# A fitted model's guesses for materials that may not exist

Compound & Symmetry & Case & Method & Remark & Result \\
\hline
Hf(0001)/LaOCl(001) interface & - & - & ML-r²SCAN+rVV10 with HSE06 band edges & - & Schottky barrier height for electrons 1.16 eV \\
BaZn(BO3)F & P-6 & Li replacing Zn, growth conditions giving the lowest defect formation energy & ML-r²SCAN with HSE06 band edges & further charges may be stable & defect formation energy at mid-gap 0.28 eV \\
Hf(0001) [P63/mmc] grown on ZnCr2O4(100) [Fd-3m], fit 2 & - & - & ML-r²SCAN+rVV10 & this method failed a lab check & work per unit area to separate the interface into two free surfaces 4.25 J/m^2 \\
DyBiCu2O2Te2 & P4mm & H interstitial defect & ML-HSE06 hybrid DFT & further charges may be stable; 4f levels left out & trap level Et − Ev (1+/0) 0.64 eV \\